Neither calculated nor measured, every value below is a machine-learned model's estimate of what the named method would find. Some random noise has been added.

The predicted pair binding energy (neutral defects, positive if bound) for the (Ti_Ge + H_i) complex in Ge, using estimated HSE06, is about 1.27 eV.
We consider a complex of an interstitial nitrogen atom and an interstitial chlorine atom in α-Ge, for which the estimated HSE06 E_bind (neutral pair from neutral constituents, positive if bound) is about 1.1 eV.
For an interstitial cobalt atom held at a vacant site bordered by three Mg in substitutional positions in elemental silicon-I, the incremental binding energy (separate cluster and interstitial minus the combined complex, all neutral) at the estimated HSE06 level of theory is about 2.3 eV.
System: the Nb(110)/N-terminated Ta2N(-12-11) interface after the addition of 7.8 atoms/nm² of oxygen (remark: this method has passed no lab check, and failed one on pairs that react); functional: estimated r2SCAN+rVV10; separation energy per unit area (after relaxation, impurity kept on the side that minimizes the energy): 2.5 J m-2.
Estimated r²SCAN | the Ca(111)/ScB2(10-11) stack with 0.89 ML of sulfur between the layers (remark: not checked against measurements) | interfacial work of separation | 1.37 J m-2
At the estimated HSE06 level, the binding energy E_b (neutral pair from neutral constituents, positive means attraction) for the S-H pair (S_i–H_Si) in zincblende Si0.5Ge0.5 (modeled as an ordered alloy) is 3.1 eV.
Modelling boron at a site normally held by Si at the plane of contact between LaB6 and Si(111) (remark: an idealized interface) with estimated r²SCAN, one finds that the segregation energy (minimum dopant energy over interface sites minus its energy within the semiconductor) is -0.58 eV.
